Surrogate-model predictions

bixbyite yttrium oxide, V<sub>Y</sub>-mediated Sr<sub>Y</sub> diffusion, charge state -4 / ML-predicted HSE / migration barrier: 2.64 eV
Ga2O3 [C2/m], Ar migration by the interstitial mechanism, β-phase, charge +2 / estimated HSE / migration barrier: 1 eV
3C-silicon carbide, Au<sub>i</sub> diffusion, charge state -1 / ML-predicted HSE / migration barrier: 1.81 eV
diamond-cubic carbon, Sb<sub>i</sub> diffusion, charge state +1 / ML-estimated r²SCAN / migration barrier: 5.84 eV